At the ML-DFT-r2SCAN level, the (112) surface of TiPtGe (Pnma) shows a work function of 4.63 eV.
At the ML-DFT-r2SCAN level, Al1 Mn1 Pd2(210) surface (Fm-3m) shows a work function of 4.25 eV.
According to ML-r2SCAN+rVV10, Co8 Zn1(001) surface (I-42m) has a work function of 4.35 eV.
At the ML-DFT-r2SCAN level, Ca13 O1 Si14(31-1) surface (C2/m) shows a work function of 3.06 eV.